These calculated values have been blurred a little, so none is exact.

[approximate HSE06 hybrid DFT] The (0/+2) defect level above the top of the valence band for a Te monovacancy in zinc blende ZnTe (remark: v_Te can rearrange into a lower defect) is 1.37 eV.
Turning to Be on Al's site next to S on N's site in wurtzite AlN (P63mc) (remark: at or just beyond a band edge in HSE06), the approximate r2SCAN meta-GGA (−1/0) defect level above the top of the valence band amounts to about 5.3 eV.
With the approximate HSE06 hybrid DFT functional, the (+1/+2) defect level above the top of the valence band for a substitutional C impurity at the Si site complexed with K at an interstitial site in low quartz (silicon(IV) oxide) works out to 0.7 eV.
What does approximate r2SCAN meta-GGA give for the (0/+2) defect level above the top of the valence band of a substitutional S impurity at the P site complexed with H at an interstitial site in zinc blende gallium monophosphide (F-43m)? 0.41 eV.
Q: What is the approximate PBE0 (−1/0) defect level above the top of the valence band for a substitutional Sr impurity at the Hf site complexed with a substitutional W impurity at the Hf site in monoclinic hafnium(IV) oxide (P2$_{1}$/c)? A: 3.5 eV.
This section concerns a substitutional Mg impurity at the Ga site complexed with a substitutional Mg impurity at the Ga site in monoclinic gallium sesquioxide, whose (−2/−1) defect level above the top of the valence band in approximate PBE0 is 1.57 eV.
Estimated (0/+2) defect level above the top of the valence band for F on O's site next to Ga on Sn's site in alpha-SnO (P4/nmm) (approximate HSE06 hybrid DFT): 0.3 eV.
Note on a substitutional Sn impurity at the Si site complexed with an O self-interstitial in alpha-quartz silicon(IV) oxide (P3$_{2}$21): (0/+1) defect level above the top of the valence band with approximate PBE0 is about 1.75 eV.
According to approximate r2SCAN meta-GGA, the (−2/0) defect level above the top of the valence band for a substitutional O impurity at the F site complexed with a substitutional Y impurity at the Ca site in alpha-calcium difluoride (remark: the host may rearrange around O_F–Y_Ca(-2)) equals about 7.9 eV.
The approximate r2SCAN meta-GGA result for the (+1/+3) defect level above the top of the valence band of a substitutional C impurity at the O site complexed with a substitutional Hf impurity at the Zr site in baddeleyite (zirconium(IV) oxide) is 2.2 eV.
What does approximate r2SCAN meta-GGA give for the (−1/0) defect level above the top of the valence band of F on C's site next to Sc on Si's site in 4H-SiC (P63mc)? 2.7 eV.
